Sc4PtGe3 (Pmm2) | ML-r2SCAN | imaginary part of the interband dielectric function at 1.25 eV: 24.6
Sc$_{3}$Ge$_{4}$ (Cmcm, no. 63) | ML-r2SCAN | elastic stiffness constant C$_{66}$: 62.7 GPa